# Learned estimates of DFT results (not first-principles results)

| crystal | space group | system | method | energy of formation [eV] |
|---|---|---|---|---|
| LaMnO₃ | Pnma | neutral V(O), O-rich | ML-r2SCAN+U | 4.39 |